compound  symmetry  method  remark  result
Ga1 Ir1 O5 Si1  Pnnm, orthorhombic  ML-r2SCAN+U and HSE06  -  highest polar longitudinal frequency 1060 cm-1
Pd1 Pt2 S3  P-3m1, trigonal  ML-r2SCAN  -  highest plasma frequency 2.71 eV
Al3 Nb1 S1 Se3  C2/c, monoclinic  ML-r2SCAN+rVV10  -  isochoric specific heat at 298 K 0.398 J/(g K)
C9 Mo1 Nb8  I4/mmm, tetragonal  ML-r2SCAN  -  vibrational free energy (200 K) 62.5 meV/atom
Co2 Ni1 Si3  P-3m1, trigonal  ML-r2SCAN  -  elastic constant (C44) 82.5 GPa
Cu(001) on ZrO2(111) (baddeleyite structure)  -  ML-r2SCAN+rVV10  this method failed a lab check  contact angle 118 degrees
Ir1 Rh3 Ti2  P6$_3$/mmc, hexagonal  ML-r2SCAN  -  log moment slope with log volume 6.25
Ag1 Pd4 W1  Pmmm, orthorhombic  ML-r2SCAN  -  hydrostatic bulk modulus 198 GPa
Ge1 Li1 Mn1  F-43m, cubic  ML-r2SCAN  -  magnetisation 0.828 T
Au6 In1 Ti2  C2/m, monoclinic  ML-r2SCAN  -  rms Fermi velocity 3.87 ×10⁵ m/s
body-centered cubic Ta (110)/cubic Mg$_3$P$_2$ (100) interface  -  ML-r2SCAN+rVV10 with HSE06 band edges  this method failed a lab check  hole barrier 1.81 eV
Co4 Mg5 Ni1 Pd1  P-4m2, tetragonal  ML-r2SCAN  -  permittivity at 633 nm (ε2) 17.0